formula; method; remark; n-type Schottky barrier [eV]
monolayer ZrNCl on Os(10-10); ML-r2SCAN+rVV10 with HSE06 band edges; this method failed a lab check; 0.21